Neural-network predictions for real and hypothetical materials (not calculations):

compound & method & remark & predicted Tauc gap energy E$_{T}$ [eV] \\
\hline
a-W–Ge–Te (24 at.% W, 17 at.% Ge and 59 at.% Te) & ML-r2SCAN with HSE06's shift & a learned potential made the glass; this method failed a lab check & 1.1 \\
a-Ge$_{0.95}$Zn$_{0.05}$O$_{1.95}$ & ML-r2SCAN with HSE06's shift & a learned potential made the glass; this method failed a lab check & 4.7 \\
a-Hf$_{0.83}$Y$_{0.09}$Al$_{0.08}$O$_{1.915}$ & ML-r2SCAN with HSE06's shift & a learned potential made the glass; this method failed a lab check & 5.5 \\
amorphous Ge51Zr28Bi11Zn10 oxide & ML-r2SCAN with HSE06's shift & a learned potential made the glass; this method failed a lab check & 4.6 \\
amorphous Sn15As14Te71 & ML-r2SCAN with HSE06's shift & a learned potential made the glass; this method failed a lab check & 0.4 \\
a-Ti$_{0.67}$Si$_{0.33}$O$_{2}$ & ML-r2SCAN with HSE06's shift & a learned potential made the glass; this method failed a lab check & 4.3 \\
a-In$_{0.23}$As$_{0.31}$Te$_{0.21}$Se$_{0.25}$ & ML-r2SCAN with HSE06's shift & a learned potential made the glass; this method failed a lab check & 0.9 \\
a-As$_{0.19}$Sb$_{0.18}$S$_{0.63}$ & ML-r2SCAN with HSE06's shift & a learned potential made the glass; this method failed a lab check & 2.0 \\